Properties predicted by machine learning for known or invented materials:

formula  space group  method  ε(0)
Sr2AlWO6  C2  ML-PBEsol+U  23